ML-r2SCAN predicts that amorphous Al69Te16Hf15 oxynitride with 14% N (remark: a learned potential made the glass) has a static dielectric constant ε0 of 12.2.
ML-r2SCAN gives Al–Hf–Zr–O glass (23 at.% Al, 7.4 at.% Hf, 6.7 at.% Zr and 62.8 at.% O) (remark: a learned potential made the glass) a static dielectric constant ε0 of 13.4.
ML-r2SCAN gives LaGeSe glass (atomic ratio La:Ge:Se = 20:8:72) (remark: a learned potential made the glass) a static dielectric constant ε0 of 16.8.
ML-r2SCAN predicts that amorphous P57Si30B13 oxide (remark: a learned potential made the glass) has a static dielectric constant ε0 of 4.48.
ML-r2SCAN gives In–Ga–Sn–O glass (17.9 at.% In, 16 at.% Ga, 5.1 at.% Sn and 61 at.% O) (remark: a learned potential made the glass) a static dielectric constant ε0 of 14.3.
ML-r2SCAN predicts that GaFeTe glass (atomic ratio Ga:Fe:Te = 40:34:26) (remark: a learned potential made the glass) has a static dielectric constant ε0 of 19.1.
ML-r2SCAN gives Sn–In–Si–Zn–O glass (17.4 at.% Sn, 10 at.% In, 6.4 at.% Si, 1.8 at.% Zn and 64.4 at.% O) (remark: a learned potential made the glass) a static dielectric constant ε0 of 13.0.
ML-r2SCAN predicts that MgH glass (atomic ratio Mg:H = 73:27, ρ = 1.818 g/cm³) (remark: a learned potential made the glass) has a static dielectric constant ε0 of 11.6.
ML-r2SCAN gives Al–Sr–Ca–O glass (21 at.% Al, 19.2 at.% Sr, 4.5 at.% Ca and 55.3 at.% O) (remark: a learned potential made the glass) a static dielectric constant ε0 of 10.9.
ML-r2SCAN predicts that GaSbSeS glass (atomic ratio Ga:Sb:Se:S = 44:28:8:20) (remark: a learned potential made the glass) has a static dielectric constant ε0 of 20.8.
ML-r2SCAN predicts that Ta–Ge–Zr–Sn–O glass (14.8 at.% Ta, 8.6 at.% Ge, 4.3 at.% Zr, 3.1 at.% Sn and 69.1 at.% O) (remark: a learned potential made the glass) has a static dielectric constant ε0 of 14.2.
ML-r2SCAN gives Mg–Ge–Sn–W–O glass (12.6 at.% Mg, 10.5 at.% Ge, 8.7 at.% Sn, 4.3 at.% W and 63.9 at.% O) (remark: a learned potential made the glass) a static dielectric constant ε0 of 11.1.